Estimates, from a fitted model

For each compound: ML-estimated band gap [electron-volts]; ML-estimated melting temperature [K]; ML-estimated heat of formation [eV/atom]; ML-estimated Debye temperature [K]; ML-estimated mean atomic volume [Å³]
CeScS3 1.31, 1900, -2.33, 330, 21.7
Sr1.8Ca1.2P6N8O6 (P-3) 5.57, 1500, -1.81, 550, 11.96
Cu1.33Ag0.7Zn1.04Ge0.66Si0.31Se4 1.55, 1100, -0.43, 240, 22.4
InTeOs 0.38, 1400, -0.08, 210, 22.8
TlErTe3 0.57, 1200, -0.86, 140, 32.9
Hg3Rb2Se8Si2 2.24, 890, -0.68, 140, 29.3
KGa0.6In0.4Se2 2.57, 1100, -1.09, 190, 28.2
AsBaBrZn (P4/nmm) 1.48, 1300, -1.38, 230, 27.9
K2Hg3Pb0.05Sn1.95O8 2.64, 1100, -1.33, 220, 16.73
Lu7AgTe11 0.94, 1700, -1.34, 170, 31.6
Gd2Se0.3S0.7O2 3.94, 2300, -3.55, 350, 17.36
In0.24Ga0.76CuS2 (I-42d) 2.13, 1400, -0.70, 330, 19.37
K2CdTe2 2.62, 990, -0.96, 150, 37.6
Ho3K6Al5O15 5.70, 1800, -3.11, 440, 14.89
Cd5BaO6 (C2/m) 2.47, 1700, -1.60, 320, 14.27
YTa0.64Nb0.36O4 4.50, 2200, -3.54, 470, 12.26
ZrRbCsCl6 4.64, 990, -2.28, 150, 31.1
BiOCl0.1I0.9 1.73, 900, -1.01, 150, 24.0
KTbTeSe 2.41, 1600, -1.78, 210, 32.1
Sr3BaPtO6 2.46, 2000, -2.52, 360, 15.37
MnSb2NCl14 2.57, 380, -0.71, 150, 28.0
SrErKS3 3.87, 1800, -2.24, 280, 25.9
Sm4Se2.33S0.67O4 2.12, 1900, -3.13, 300, 18.80
Ba2Ca2Eu4O10 3.41, 2100, -3.32, 350, 15.81
EuMn4WO8 2.12, 1700, -2.33, 380, 12.41
Ga1.6Cu1.78S1.22 1.56, 940, -0.41, 300, 16.33
Al1.58As0.42Se0.15 1.29, 1100, -0.29, 370, 19.75
Ge0.75Si0.25O2 5.74, 1400, -2.26, 430, 12.71
Al2PbI8 3.02, 560, -0.77, 100, 42.0
Br2O 2.07, 320, -0.01, 140, 25.0
Al3Ag7As2Se11 1.57, 980, -0.43, 180, 23.8
NdDy2.2B0.8S6 2.30, 1600, -1.98, 290, 20.9